Estimated by a model fitted to DFT

4H-SiC (P63mc), Fe on Si's site next to a vacancy of Si / estimated DFT-HSE06 / pair binding energy (neutral defects, positive means attraction) 0.53 eV